Task: estimate the ML-DFT-HSE06 result for a (0 1 -1)-oriented triclinic KNaCdIn3BiTe8 surface (space group P-1) (from the bulk band edges).
Answer: ionization potential 5.32 eV

Q: What does ML-r2SCAN+U give for a (01-12)-oriented trigonal Be23CrO24 surface (space group P3m1) (from the bulk band edges)?
A: The ionization potential is 3.77 eV.

Q: What does ML-DFT-HSE06 give for a (1 0 0)-oriented monoclinic CaTiHfO5 surface (space group C2/c) (from the bulk band edges)?
A: The ionization potential is 7.59 eV.

Q: What does ML-r2SCAN+rVV10 give for the (0001) surface of SmSiTe3 (space group R-3) (from the bulk band edges) (remark: 4f levels left out)?
A: The ionization potential is 5.90 eV.

Task: estimate the ML-r2SCAN+U result for a (2 1 0)-oriented cubic K2CaNiF6 surface (space group Fm-3m) (from the bulk band edges).
Answer: ionization potential 6.22 eV

Q: What does ML-DFT-HSE06 give for a (2 0 -3)-oriented monoclinic Cu6FeSbO8 surface (space group C2/m) (from the bulk band edges)?
A: The ionization potential is 5.69 eV.

Q: What does ML-r2SCAN+rVV10 give for a (1 0 1)-oriented tetragonal copper aluminum ditelluride surface (space group P4_2/m) (from the bulk band edges)?
A: The ionization potential is 5.42 eV.

Q: What does ML-DFT-HSE06 give for the (001) surface of Fe2ZnO3 (space group Pmmn) (from the bulk band edges)?
A: The ionization potential is 4.62 eV.

Task: estimate the ML-DFT-HSE06 result for a (1 1 0)-oriented tetragonal Ba2CdN2 surface (space group I4/mmm) (from the bulk band edges).
Answer: ionization potential 3.29 eV

Q: What does ML-DFT-HSE06 give for a (0 1 0)-oriented orthorhombic NaCa2AlTe2Se2 surface (space group Pmn2_1) (from the bulk band edges)?
A: The ionization potential is 4.77 eV.

Q: What does ML-DFT-HSE06 give for the (1 0 0) face of triclinic Pr2SiSe4(SN2) (space group P-1) (from the bulk band edges) (remark: 4f levels left out)?
A: The ionization potential is 5.95 eV.

Task: estimate the ML-DFT-HSE06 result for the (11-20) surface of SrFeAsO (space group P63mc) (from the bulk band edges).
Answer: ionization potential 4.37 eV

Q: What does ML-r2SCAN+U give for the (11-23) surface of Zn8Cu3Ni8O19 (space group R3) (from the bulk band edges)?
A: The ionization potential is 4.90 eV.

Task: estimate the ML-DFT-HSE06 result for a (0 1 0)-oriented triclinic CaV2(P2O7)2 surface (space group P-1) (from the bulk band edges).
Answer: ionization potential 7.08 eV

Task: estimate the ML-r2SCAN+rVV10 result for a (3 0 1)-oriented tetragonal beryllium fluoride surface (space group I4/mcm) (from the bulk band edges).
Answer: ionization potential 10.78 eV

Task: estimate the ML-r2SCAN+rVV10 result for a (1 3 2)-oriented orthorhombic CsSmZnTe3 surface (space group Cmcm) (from the bulk band edges) (remark: 4f levels left out).
Answer: ionization potential 4.63 eV

Q: What does ML-DFT-HSE06 give for a (1 0 0)-oriented orthorhombic Ba4TmNbO8 surface (space group Cmmm) (from the bulk band edges) (remark: 4f levels left out)?
A: The ionization potential is 4.85 eV.

Task: estimate the ML-DFT-HSE06 result for a (1 0 0)-oriented CaFe2O4-type BaLa2O4 surface (from the bulk band edges).
Answer: ionization potential 4.20 eV

Task: estimate the ML-r2SCAN+U result for a (0 1 0)-oriented orthorhombic Sn2VO4 surface (space group Fdd2) (from the bulk band edges).
Answer: ionization potential 4.82 eV

Q: What does ML-DFT-HSE06 give for a (01-11)-oriented trigonal NiS2O6F2 surface (space group P-3) (from the bulk band edges)?
A: The ionization potential is 9.43 eV.

Q: What does ML-DFT-r2SCAN give for a (0 1 0)-oriented orthorhombic BaPdO3 surface (space group C222_1) (from the bulk band edges)?
A: The ionization potential is 4.26 eV.

Task: estimate the ML-DFT-r2SCAN result for a (10-10)-oriented hexagonal La3Sc3Cu2Si2S14 surface (space group P6_3) (from the bulk band edges).
Answer: ionization potential 5.62 eV

Q: What does ML-DFT-HSE06 give for a (0 1 0)-oriented triclinic IrSbSe4 surface (space group P-1) (from the bulk band edges)?
A: The ionization potential is 5.33 eV.

Q: What does ML-r2SCAN+rVV10 give for the (110) surface of Mg3AsBr3 (space group Pm-3m) (from the bulk band edges)?
A: The ionization potential is 4.96 eV.

Task: estimate the ML-DFT-HSE06 result for a (1 0 0)-oriented triclinic Cu2TaO4Cl surface (space group P-1) (from the bulk band edges).
Answer: ionization potential 7.94 eV

Task: estimate the ML-DFT-HSE06 result for a (0001)-oriented rhombohedral Na4Y3InO8 surface (space group R-3m) (from the bulk band edges).
Answer: ionization potential 3.33 eV

Task: estimate the ML-DFT-HSE06 result for the (011) surface of Pt(TeO3)2 (space group P21/c) (from the bulk band edges).
Answer: ionization potential 7.40 eV

Q: What does ML-r2SCAN+U give for a (10-10)-oriented trigonal Cu2ScCrO4 surface (space group P-3m1) (from the bulk band edges)?
A: The ionization potential is 4.99 eV.

Task: estimate the ML-DFT-r2SCAN result for a (0 0 1)-oriented monoclinic BaY2Si3O10 surface (space group P2_1/m) (from the bulk band edges).
Answer: ionization potential 6.35 eV

Task: estimate the ML-r2SCAN+rVV10 result for a (0 1 2)-oriented triclinic BaRuS2F surface (space group P-1) (from the bulk band edges).
Answer: ionization potential 4.36 eV

Task: estimate the ML-DFT-HSE06 result for a (1 1 0)-oriented monoclinic Cu2CoO5 surface (space group C2/c) (from the bulk band edges).
Answer: ionization potential 7.66 eV

Task: estimate the ML-DFT-r2SCAN result for the (22-1) surface of AuSbO4 (space group C2/c) (from the bulk band edges).
Answer: ionization potential 7.95 eV